Machine-learning estimates, not calculations

ML-estimated r2SCAN+rVV10 gives R-3c NdAlO3(01-12) on Cmc21 Bi2SiO5(100) a work of separation per unit area of 2.07 J/m^2.

ML-estimated r2SCAN+rVV10 gives orthorhombic BiTi8O7(010)/hexagonal zinc sulfide (10-10) [4H polytype] (remark: this method failed a lab check: work of separation) a work of separation per unit area of 0.83 J/m^2.

ML-estimated r2SCAN+rVV10 predicts that hexagonal magnesium diboride (10-10)/hexagonal nickel nitride (0001) has a work of separation per unit area of 4.74 J/m^2.

ML-estimated r2SCAN+rVV10 gives R-3m Ca2PI(10-14) on P63/mmc BN(0001) a work of separation per unit area of 0.24 J/m^2.

ML-estimated r2SCAN+rVV10 predicts that α2-Ti3Al(0001)/α-V2C(010) has a work of separation per unit area of 4.74 J/m^2.

ML-estimated r2SCAN+rVV10 gives orthorhombic Ti6Ge5(010)/hexagonal gallium nitride (10-10) (remark: this method failed a lab check: work of separation) a work of separation per unit area of 2.01 J/m^2.

ML-estimated r2SCAN+rVV10 gives hexagonal CaIn2P2(0001)/tetragonal hafnium oxide (101) a work of separation per unit area of 1.14 J/m^2.

ML-estimated r2SCAN+rVV10 gives Cu(111) on SiO2(001) (α-cristobalite structure) (remark: this method failed a lab check: a work of adhesion's change between two substrates) an interface separation energy of 1.51 J/m^2.

ML-estimated r2SCAN+rVV10 predicts that hexagonal molybdenum monocarbide (10-10)/orthorhombic ruthenium diarsenide (101) (remark: this method failed a lab check: work of separation) has a work of separation per unit area of 3.36 J/m^2.

ML-estimated r2SCAN+rVV10 gives orthorhombic InGaN2(010) [wurtzite (10-10)]/trigonal hafnium diselenide (0001) a work of separation per unit area of 0.51 J/m^2.

ML-estimated r2SCAN+rVV10 predicts that rock-salt magnesium oxide (100)/half-Heusler yttrium platinum antimonide (100) has a work of separation per unit area of 0.68 J/m^2.

ML-estimated r2SCAN+rVV10 gives orthorhombic Pt2Ge3(201)/tetragonal Ta2Se(001) a work of separation per unit area of 0.67 J/m^2.